These calculated values have been blurred a little, so none is exact.

Approximate DFT-r2SCAN puts the pair binding energy (Li_Ga^{2-} + Li_Ga^{1-} -> (Li_Ga-Li_Ga)^{3-}, energy released on pairing) for a lithium–lithium defect pair (Li_Ga–Li_Ga) in Ga1 N1 at about -0.2 eV.
At the approximate r2SCAN+rVV10 with HSE06 band edges level, the valence band offset of Cu2GeS3 with respect to InP for Cu2GeS3(010) on an InP(110) substrate is 0.95 eV.
The approximate DFT-r2SCAN number for the E(0/1-) - E_VBM of Mg on Al's site next to Sc on Al's site in wurtzite AlN (P63mc) is 0.58 eV.
For Ga replacing Al or In at the interface of In0.5Al0.5As grown on InP(001) (1.43×10¹⁴ atoms/cm²), the shift in band alignment of In0.5Al0.5As with respect to InP at the approximate DFT-r2SCAN level of theory is 0.00 eV.
In the case of In in place of Al or Ga at the interface of AlN on GaN(0001) (2.85×10¹⁴ per cm²), the energy difference ΔE (Al site in the 2nd AlN atomic plane minus main interfacial site) from approximate DFT-r2SCAN is 0.03 eV.
Density functional theory with approximate DFT-r2SCAN puts the energy of segregation to the interface from within GaAs for B replacing Al or Ga at the interface of AlAs grown on GaAs(001) (1.56×10¹⁴ atoms/cm²) at 0.0 eV.
The table lists the approximate HSE06 with spin–orbit coupling conduction band offset of GaAs0.5625P0.4375 with respect to Al0.125Ga0.875P for Al0.125Ga0.875P/GaAs0.5625P0.4375 on Al0.125Ga0.875P(001) as 0.02 eV.
Question: For an atom of selenium inserted among 2 Ti and 4 Si neighbours in a void of the amorphous Ti0.50Si0.50 contact film on Si (sample no. 11, site no. 1), what is the energy of segregation from the bulk in approximate r2SCAN (VASP, relaxed)? Answer: -1.9 eV.
Result for migration of the beryllium interstitial in rutile SnO2 (P42/mnm, tetragonal, q = +2), approximate DFT-r2SCAN level, ΔEm ([0 0 1] direction): 0.86 eV.
The approximate DFT-r2SCAN pair binding energy (V_C^{0} + H_i^{1+} -> (V_C-H_i)^{1+}, energy released on pairing) for a hydrogen–vacancy defect pair (H_i–V_C) in diamond (C) is 5.25 eV.
Approximate DFT-HSE06 predicts the pair binding energy (Fermi level at the conduction band minimum, energy released on pairing) for a vacancy–magnesium defect pair (V_O–Mg_Hf) in monoclinic HfO2 (P21/c, monoclinic) to be about -0.60 eV.
With approximate DFT-r2SCAN, the band line-up shift (Si0.75Ge0.25 minus Si) for Sn in place of Ge or Si at the interface of Si0.75Ge0.25 on Si(001) (1.69×10¹⁴ per cm²) (remark: the alloy is an ordered stand-in) is 0.03 eV.
With approximate DFT-r2SCAN, the highest transition state energy for dopant hopping for vacancy-assisted diffusion of substitutional gallium on iridium sites in Ir is about 0.62 eV.
Approximate DFT-HSE06 puts the pair binding energy (neutral pair from neutral constituents, energy released on pairing) for an oxygen–molybdenum defect pair (O_Se–Mo_W) in 2H-WSe2 at about 0.04 eV.
Note on a vacancy–sulfur defect pair (V_Si–S_C) in 4H-SiC (P63mc, hexagonal) (remark: S_C–v_Si can rearrange into a lower defect; v_Si can rearrange into a lower defect): pair binding energy (neutral pair from neutral constituents, energy released on pairing) with approximate DFT-HSE06 is 6.25 eV.
Evaluating the work of separation (WoS) for a SrCN2(11-20)/ZnCN2(110) junction with approximate r2SCAN+rVV10 gives 1.0 J/m².
The Schottky barrier Φn obtained with approximate r2SCAN+rVV10 with HSE06 band edges for Rh2P(110) on Sr3As4(010) (remark: this method failed a lab check: a barrier's change between two metals on one substrate) is about 0.49 eV.
